ML estimates for possibly hypothetical materials.

formula	theory	remark	hole Schottky barrier [eV]
3C-SiC (110) contacted by ScNiSi	ML-r²SCAN with HSE06 band edges	this method failed a lab check	1.66
InP (110) contacted by YCu5	ML-r²SCAN with HSE06 band edges	this method failed a lab check	1.18
Pb on O-terminated diamond(001)	ML-r²SCAN with HSE06 band edges	this method failed a lab check	1.89
Zr5Si3 on GaN(000-1)	ML-r²SCAN with HSE06 band edges	this method failed a lab check	2.43
Nb2AlC on Si(001), with segregated F	ML-r²SCAN with HSE06 band edges	this method failed a lab check	0.74
c-BN (110) contacted by TiAl2	ML-r²SCAN with HSE06 band edges	this method failed a lab check	2.74
AlN (000-1) contacted by CoAl	ML-r²SCAN with HSE06 band edges	this method failed a lab check	3.59
TaV2 on SiGe(001)	ML-r²SCAN with HSE06 band edges	this method failed a lab check	0.41
ZnTe (001) contacted by Pt3Te4	ML-r²SCAN with HSE06 band edges	this method failed a lab check	0.39
AlP (110) contacted by Ta2B	ML-r²SCAN with HSE06 band edges	this method failed a lab check	1.75
InAs (001) contacted by Hf2Si	ML-r²SCAN with HSE06 band edges	this method failed a lab check	0.63
β-Ga2O3 (001) contacted by TaNi2	ML-r²SCAN with HSE06 band edges	this method failed a lab check	3.98
RuO2 on diamond(001)	ML-r²SCAN with HSE06 band edges	this method failed a lab check	1.35
AlGaN2 (10-10) contacted by Pt7Cu	ML-r²SCAN with HSE06 band edges	this method failed a lab check	1.91
Si (001) contacted by PdCu, with interfacial Mg	ML-r²SCAN with HSE06 band edges	this method failed a lab check	0.59
PtSn2 on AlGaSb2(110)	ML-r²SCAN with HSE06 band edges	this method failed a lab check	0.31